Source of all values: a machine-learned model estimating the named method's output, not calculations or measurements. Some random noise has been added.

Using ML-estimated HSE06 hybrid DFT, we find that the binding energy (positive if they attract) (between neutral defects) for a Zr_Si-S_Ge pair in zinc-blende Si₀.₅Ge₀.₅ (F4̄3m, ordered alloy) is about 2.00 eV.
Within ML-estimated r2SCAN meta-GGA, the segregation energy (best interface site versus semiconductor bulk, negative values favour pile-up) for an interface between Ni3Ge and Ge(110) containing vanadium at an interstitial site (remark: an idealized interface) comes to -2.5 eV.
For a system consisting of a pair made of the oxygen vacancy and molybdenum on the zirconium site (V_O–Mo_Zr) in monoclinic zirconium(IV) oxide, the ML-estimated HSE06 hybrid DFT pairing energy (neutral defects, > 0 is attractive) is 2.4 eV.
In this work, the binding energy (positive if they attract) (between neutral defects) for antimony replacing selenium adjacent to interstitial tungsten in zinc-blende ZnSe at the ML-estimated HSE06 hybrid DFT level is about 2.97 eV.
ML-estimated HSE06 hybrid DFT | Nb on W's site next to interstitial Ag in 2H-WSe2 (P63/mmc) | association energy for neutral pair from neutral constituents (positive means attraction) | 1.8 eV
ML-estimated r2SCAN meta-GGA relaxed separation energy per unit area for a film of Ag(111) on MoB2(01-12) (rhombohedral MoB2 type) with a sheet density of 1.0e15 boron atoms per cm² at the interface (remark: not checked against measurements): about 1.4 J/m2.
Applied to the oxygen interstitial at the boundary between Ge(111) and a film of Al (remark: an idealized interface), ML-estimated r2SCAN meta-GGA gives the dopant segregation energy (best interface site relative to the semiconductor interior, negative if the interface is preferred) as about -2.5 eV.
ML-estimated r2SCAN meta-GGA | Zr5Si3 on Si(111) with zirconium at an interstitial site at the interface (remark: an idealized interface) | segregation energy (energy change on moving the dopant from inside the semiconductor to its most stable interface site) | -2.36 eV
In the ML-estimated HSE06 hybrid DFT description of a Fe-for-Si substitution complexed with a Bi-for-Si substitution in zinc blende Si₀.₅Ge₀.₅ (ordered alloy), the E_bind (neutral defects, energy cost of separating the pair) is about 1.2 eV.
The value we adopt for the ML-estimated r2SCAN meta-GGA segregation energy (negative when the best interface site is more stable than a site inside the semiconductor) of interstitial sodium at the interface of Rh2P (relaxed from COD 1539071) on SiGe(110) (remark: an idealized interface) is -1.2 eV.
Evaluating the best-site segregation energy (interface minus semiconductor interior) for a single nickel interstitial at the interface that Si(111) forms with Cu (fcc) (remark: an idealized interface) with ML-estimated r2SCAN meta-GGA gives about -1.1 eV.
The entry for a single vanadium interstitial held at a vacancy whose nearest neighbours include three Mg in Ge (remark: all defects neutral) records the ML-estimated HSE06 hybrid DFT interstitial trapping energy as about 2.8 eV.
Within the ML-estimated HSE06 hybrid DFT approximation, the binding energy (positive if they attract) (between neutral defects) for gallium-site yttrium adjacent to a gallium-site vacancy (Y_Ga–V_Ga) in 3C-GaP takes the value 1.2 eV.
For the binding energy (positive means attraction) for neutral pair from neutral constituents for the vacancy–Cl complex (V_O–Cl_i) in tetragonal SnO, the ML-estimated HSE06 hybrid DFT value is 1.3 eV.
